| compound | space group | theory | average electron effective mass [m_0] |
|---|---|---|---|
| K4LiZr4Tl3Te12 | P-1, no. 2 | ML-r2SCAN+rVV10 | 1.2 |
| Ba8InRh7F40 | P-1 | ML-r²SCAN | 17 |
| H16W9S9O6 | P-1, no. 2 | ML-r2SCAN+rVV10 | 2.8 |
| CrSbMoO6 | C2/c, no. 15 | ML-r2SCAN+U | 2.0 |
| Sr3UV2O9 | C2, no. 5 | ML-r2SCAN+U | 6 |
| Li2ReH9 | Cm, no. 8 | ML-r²SCAN | 2.2 |
| Cs2Hg2I4Br2·H2O | Pc | ML-r2SCAN+rVV10 | 0.4 |
| BiMoO4F | C2/m, no. 12 | ML-r²SCAN | 2.0 |
| Te3P6O20F10 | R-3m, no. 166 | ML-r2SCAN+rVV10 | 4 |
| NaZnInF4 | P2_1/m, no. 11 | ML-r²SCAN | 0.8 |
| SeS2O6F6 | I4_122, no. 98 | ML-r2SCAN+rVV10 | 4 |
| YMg4CrBi2O12 | R3, no. 146 | ML-r²SCAN | 2.5 |